These calculated values have been blurred a little, so none is exact.

The entry for a hexagonal MoTe2 (0001)/BAs (111)B heterostructure records the approximate r2SCAN+rVV10 with HSE06 band edges valence offset (film less substrate) as about -0.66 eV.
The approximate r2SCAN+rVV10 with HSE06 band edges number for the valence offset (film less substrate) of P-3m1 ThCu2P2(0001) on P4mm BaTiO3(100) is about 3.19 eV.
This section concerns I4/mmm Ba2ZrO4(001) on Fd-3m ZnCr2O4(100), whose valence offset (film less substrate) in approximate r2SCAN+rVV10 with HSE06 band edges is 0.65 eV.
For a La2SiO5 (10-1)/HfS2 (0001) heterostructure, we find the approximate r2SCAN+rVV10 with HSE06 band edges valence offset (film less substrate) to be 0.03 eV.
Approximate r2SCAN+rVV10 with HSE06 band edges valence offset (film less substrate) for a NiBr2 (0001)/CdZnTe2 (112) [zincblende (110)] heterostructure: about -1.07 eV.
For a RbSmS2 (10-14)/Te (10-10) heterostructure (remark: 4f levels left out), approximate r2SCAN+rVV10 with HSE06 band edges gives the valence offset (film less substrate) as about -0.66 eV.
Next is a SrS2 (112)/NiCl2 (0001) heterostructure, where approximate r2SCAN+rVV10 with HSE06 band edges puts the valence offset (film less substrate) at 2.9 eV.
In this work, the valence offset (film less substrate) for a HgF2 (110)/HoNiSb (110) heterostructure (remark: 4f levels left out) at the approximate r2SCAN+rVV10 with HSE06 band edges level is about -2.62 eV.
The approximate r2SCAN+rVV10 with HSE06 band edges data give the valence offset (film less substrate) for a Cs2TeBr6 (111)/BiO2 (111) heterostructure as about 0.8 eV.
If you need the valence offset (film less substrate) for a TlInSe2 (211)/tetragonal GeO2 (110) heterostructure, approximate r2SCAN+rVV10 with HSE06 band edges gives about 3.23 eV.
The approximate r2SCAN+rVV10 with HSE06 band edges functional places the valence offset (film less substrate) for a Li2Se (111)/Bi2Se3 (0001) heterostructure at about 0.78 eV.
Approximate r2SCAN+rVV10 with HSE06 band edges | Fm-3m Mg2Si(111) on F-43m BeTe(110) | valence offset (film less substrate) | 1.0 eV
With the approximate r2SCAN+rVV10 with HSE06 band edges functional, the valence offset (film less substrate) for a PbF2 (110)/PbSe (110) heterostructure works out to about -3.01 eV.
Question: For an YTaO4 (010)/BaCu2S2 (100) heterostructure, what is the valence offset (film less substrate) in approximate r2SCAN+rVV10 with HSE06 band edges? Answer: about -3.83 eV.
